ML-r²SCAN+rVV10 predicts that glassy 42.4Al2O3–48.5ZnO–9.1In2O3 (mol%) (remark: a learned potential made the glass) has an average cation coordination of 4.50.
ML-r²SCAN+rVV10 gives glassy Ti0.55Si0.45O1.687N0.209 (remark: a learned potential made the glass) an average cation coordination of 4.63.
ML-r²SCAN+rVV10 predicts that amorphous Mo63Y23La14 oxide (remark: a learned potential made the glass) has an average cation coordination of 5.82.
ML-r²SCAN+rVV10 gives glassy 49.2Ta2O5–36.1ZrO2–14.8La2O3 (mol%) (remark: a learned potential made the glass) an average cation coordination of 6.26.
ML-r²SCAN+rVV10 gives amorphous Sc60As24Zn16 oxide (remark: a learned potential made the glass) an average cation coordination of 5.35.
ML-r²SCAN+rVV10 gives glassy 58.7Ta2O5–27HfO2–14.3TiO2 (mol%) (remark: a learned potential made the glass) an average cation coordination of 5.76.
ML-r²SCAN+rVV10 predicts that amorphous Sn55W34Li11 oxide (remark: a learned potential made the glass) has an average cation coordination of 5.42.
ML-r²SCAN+rVV10 gives amorphous Zr51Nb49 oxide (remark: a learned potential made the glass) an average cation coordination of 6.16.
ML-r²SCAN+rVV10 predicts that amorphous Si50Mg35Sr15 oxide (remark: a learned potential made the glass) has an average cation coordination of 4.72.
ML-r²SCAN+rVV10 predicts that glassy 73.4SiO2–18.4Li2O–8.2B2O3 (mol%) (remark: a learned potential made the glass) has an average cation coordination of 3.80.
ML-r²SCAN+rVV10 predicts that glassy 90Ta2O5–10Al2O3 (mol%) (remark: a learned potential made the glass) has an average cation coordination of 5.46.
ML-r²SCAN+rVV10 predicts that glassy 43Ta2O5–22.3Al2O3–34.7ZrO2 (mol%) (remark: a learned potential made the glass) has an average cation coordination of 5.55.
ML-r²SCAN+rVV10 gives glassy 63.2SiO2–33.2CaO–3.6Al2O3 (mol%) (remark: a learned potential made the glass) an average cation coordination of 4.67.
ML-r²SCAN+rVV10 predicts that glassy 64ZnO–36WO3 (mol%) (remark: a learned potential made the glass) has an average cation coordination of 4.62.
ML-r²SCAN+rVV10 predicts that amorphous Si68Co15Sr10B7 oxide (remark: a learned potential made the glass) has an average cation coordination of 4.24.
ML-r²SCAN+rVV10 gives amorphous Ga53Pb33In14 oxide (remark: a learned potential made the glass) an average cation coordination of 4.57.